A fitted model's guesses for known or invented materials (not simulated directly).

According to ML-r²SCAN+U, the lithium nickel oxide Li2Ni5O6 [P-3m1] has a distance to the next conduction band of its spin of 0.1 eV. At the ML-r²SCAN+U level, BaNiCoF6 [P-31c] shows a distance to the next conduction band of its spin of 0.0 eV. According to ML-r²SCAN+rVV10, Ni3MnSb4Te8Br3Cl [C2/m] has a distance to the next conduction band of its spin of 0.1 eV. According to ML-r²SCAN+U+rVV10, CaMnB2O6 [I4/mcm] has a distance to the next conduction band of its spin of 0.0 eV.